Ga5 Pt3 (I4/m) by ML-r²SCAN → predicted band gap 0.0 eV
Cr1 Nb15 O48 Sr8 (P1) by ML-r²SCAN → predicted band gap 0.9 eV
Ag3 Cu9 Pt6 Si2 Sr1 (I-4m2) by ML-r²SCAN → predicted band gap 0.0 eV
TiTa2Bi (P4/nmm) by ML-r²SCAN → predicted band gap 0.0 eV